# Properties predicted by machine learning for real and hypothetical materials

* triclinic NaBePO4 [P-1]: ML-r²SCAN predicted VBM–CBM gap 6.42 eV
* CaMnTi8(PO4)12 [R-3]: ML-r2SCAN+U predicted VBM–CBM gap 2.80 eV
* rhombohedral SrTi(BO3)2 [R-3]: ML-r²SCAN predicted VBM–CBM gap 3.28 eV
* trigonal KGa3Th3Te3 [P-31m]: ML-r2SCAN+rVV10 predicted VBM–CBM gap 0.00 eV
* rhombohedral Cs3Be5Bi2I3Br16 [R-3]: ML-r2SCAN+rVV10 predicted VBM–CBM gap 3.16 eV
* orthorhombic CoSbO4 [Cmmm]: ML-r2SCAN+U predicted VBM–CBM gap 1.37 eV
* orthorhombic LaReCo [Imma]: ML-r²SCAN predicted VBM–CBM gap 0.00 eV
* orthorhombic La2GeB2O8 [Pbcn]: ML-r²SCAN predicted VBM–CBM gap 5.31 eV